Read every value below as a machine-learned estimate of what the stated method would give, not as a calculation or measurement. Some random noise has been added.

With the surrogate r²SCAN functional, the solute segregation energy (energy with the dopant at its preferred interface site less that with it in the semiconductor) for one B atom in an interstitial position where Gd3Si5 meets Ge(110) (remark: an idealized interface) works out to about -3.84 eV.
The bulk-to-interface segregation energy that surrogate r²SCAN assigns to a single C atom replacing Si where HfRh3 meets Si(111) (remark: an idealized interface) is about -0.1 eV.
This section concerns interstitial H located at the Ge(111)/Gd3Si5 boundary (remark: an idealized interface), whose segregation energy (final minus initial energy as the dopant leaves the semiconductor interior for the best interface site) in surrogate r²SCAN is -1.7 eV.
Modelling a single Zn atom replacing Si at the interface of SiGe(110) with an overlayer of Ba (remark: an idealized interface) with surrogate r²SCAN, one finds that the interface segregation energy is -1.11 eV.
Result for an extra C atom between lattice sites at an interface site in the WSi2 (MoSi2 type)/Ge(110) stack (remark: an idealized interface), surrogate r²SCAN level, best-site segregation energy (interface minus semiconductor interior): -3.4 eV.
System: substitutional Ge placed at the La2Ni3-on-Si(110) interface (remark: an idealized interface); functional: surrogate r²SCAN; energy of segregation (dopant at the optimal interface site minus dopant in the semiconductor): -0.1 eV.
For one N atom in an interstitial position at the interface between Ni and Si(001) (remark: an idealized interface), the surrogate r²SCAN segregation energy (best interface site versus semiconductor bulk, negative values favour pile-up) is -1.3 eV.
Checked the surrogate r²SCAN bulk-to-interface segregation energy for C on a host lattice site at an interface site in the Yb/Si(001) stack (remark: an idealized interface) and got about 0.4 eV.
The segregation energy (energy change on moving the dopant from inside the semiconductor to its most stable interface site) for Se on a host lattice site located at the Ge(111)/NiSi2 boundary (remark: an idealized interface), according to surrogate r²SCAN, is about -1.6 eV.
If you need the segregation energy per atom (most stable interface position minus a position inside the semiconductor) for the NbIr3 (relaxed from COD 1538111)/Ge(110) interface with a substitutional Mg atom (remark: an idealized interface), surrogate r²SCAN gives -2.06 eV.
The segregation energy per dopant atom obtained with surrogate r²SCAN for a single Mn interstitial located at the SiGe(001)/Pt2Si boundary (remark: an idealized interface) is -0.4 eV.
Estimated minimum segregation energy (interface minus semiconductor interior, at the most favourable site) for the H interstitial where amorphous Nb2O5 meets Si(001) (remark: an idealized interface; a learned potential made the glass) (surrogate r²SCAN): -1.52 eV.
Applied to an interface between RhBi and Si(001) containing interstitial Na (remark: an idealized interface), surrogate r²SCAN gives the interfacial segregation energy as about -2.5 eV.
For substitutional P on the Si site at the Si(001) face beneath a layer of amorphous Ga0.7La0.3O1.5 (remark: an idealized interface; a learned potential made the glass), we find the surrogate r²SCAN solute segregation energy (energy with the dopant at its preferred interface site less that with it in the semiconductor) to be -0.4 eV.
Surrogate r²SCAN predicts the interface segregation energy (referenced to the dopant inside the semiconductor, negative if the best interface site attracts it) for an interface between Y2In and Si(111) containing the B-on-Si substitution (remark: an idealized interface) to be -1.3 eV.
The interfacial segregation energy that surrogate r²SCAN assigns to a single C interstitial at the buried interface of amorphous HfO2-covered Si(001) (remark: an idealized interface; a learned potential made the glass) is -0.17 eV.
For an interface between YNi (relaxed from COD 2106095) and Si(001) containing As on the Si sublattice (remark: an idealized interface), the surrogate r²SCAN interface segregation energy is -0.9 eV.
The surrogate r²SCAN segregation energy per atom (most stable interface position minus a position inside the semiconductor) for the Ga-on-Si substitution in the interfacial region of NbRh3/SiGe(001) (remark: an idealized interface) is about -0.58 eV.
